Rough figures, taken from calculations and perturbed at random

formula, symmetry, case, theory, remark, result
cubic InP, F-43m, Cd-on-In substitution adjacent to a Cd-on-In substitution, approximate DFT-HSE06, -, "E_bind (Cd_In⁻ + Cd_In⁻ + h⁺ → (Cd_In-Cd_In)⁻, isolated defects minus complex) 0.07 eV"
bulk 2H-MoS2, -, "vacancy-mediated N diffusion on the S sublattice, +1 charge state", approximate DFT-r2SCAN, "In r2SCAN, at the highest saddle, a mostly empty level lies below the host's valence edge, so the defect may not quite hold this charge there", 2D migration barrier in the (0 0 1) plane 3.27 eV
wurtzite AlN, -, Li-on-Al substitution adjacent to a Zn-on-Al substitution, approximate DFT-HSE06, -, (-/2-) level relative to the valence band maximum 1.51 eV
HfZrO4, Pc, "C on O's site, an ordered alloy", approximate DFT-HSE06, -, (2+/2-) level relative to the valence band maximum 3.6 eV
rock-salt MgO, -, Sc-on-Mg substitution adjacent to a vacancy on the Mg sublattice, approximate DFT-HSE06, -, (2+/+) level relative to the valence band maximum -0.34 eV
4H-CSi, P63mc, O-on-C substitution adjacent to a P-on-Si substitution, approximate DFT-HSE06, -, "E_bind (O_C²⁺ + P_Si⁺ → (O_C-P_Si)³⁺, isolated defects minus complex) -1.66 eV"
monoclinic HfO2, P21/c, La on Hf's site next to Nb on Hf's site, approximate DFT-HSE06, -, (0/-) level relative to the valence band maximum 4.26 eV
low quartz (O2Si), -, Ga-on-Si substitution adjacent to a Sn-on-Si substitution, approximate DFT-HSE06, -, "E_bind (Fermi energy at mid-gap, isolated defects minus complex) -0.15 eV"
wurtzite GaN, P63mc, Mg on Ga's site next to a vacancy of Ga, approximate DFT-HSE06, the host may rearrange around Mg_Ga–v_Ga(+1); the host may rearrange around Mg_Ga–v_Ga(0); Mg_Ga–v_Ga can rearrange into a lower defect, (+/0) level relative to the valence band maximum 1.12 eV
fcc Ni, -, vacancy-mediated Ag diffusion on the Ni sublattice, approximate DFT-r2SCAN, -, ΔE_m for 3D migration 0.92 eV
theta-Al2O3, -, N-on-O substitution adjacent to a vacancy on the O sublattice, approximate DFT-HSE06, a lower state of N_O–v_O(+2) may be missing, (3+/2+) level relative to the valence band maximum 0.39 eV
bixbyite In2O3, -, "vacancy-mediated S diffusion on the O sublattice, +2 charge state", approximate DFT-HSE06, -, ΔE_m for 3D migration 2.36 eV